{"compound": "ZrRuSi contact to 6H-SiC(0001)", "method": "ML-DFT-r2SCAN", "interface energy [J/m²]": 1.8}
{"compound": "MoNi4 contact to InGaAs2(001)", "method": "ML-DFT-r2SCAN", "interface energy [J/m²]": 0.8}
{"compound": "TaV2 contact to Cd2SeTe(001)", "method": "ML-DFT-r2SCAN", "interface energy [J/m²]": 0.3}
{"compound": "Ni2B on Si(111), with segregated Mg", "method": "ML-DFT-r2SCAN", "interface energy [J/m²]": 0.2}
{"compound": "AuCu3 contact to Ga2AsSb(001)", "method": "ML-DFT-r2SCAN", "interface energy [J/m²]": 0.7}
{"compound": "ZrGa2 contact to InGaAs2(001)", "method": "ML-DFT-r2SCAN", "interface energy [J/m²]": 0.6}
{"compound": "Nb3Sn contact to Si(100)", "method": "ML-DFT-r2SCAN", "interface energy [J/m²]": 0.5}
{"compound": "Pd2Ga contact to AlGaAs2(110)", "method": "ML-DFT-r2SCAN", "interface energy [J/m²]": 0.8}
{"compound": "ScAl3 contact to CdZnTe2(001)", "method": "ML-DFT-r2SCAN", "interface energy [J/m²]": 0.4}
{"compound": "CaSi contact to Ge(110)", "method": "ML-DFT-r2SCAN", "interface energy [J/m²]": 0.0}
{"compound": "Rh2P contact to ZnTe(001)", "method": "ML-DFT-r2SCAN", "interface energy [J/m²]": 1.1}
{"compound": "Nb contact to AlGaAs2(001)", "method": "ML-DFT-r2SCAN", "interface energy [J/m²]": 0.3}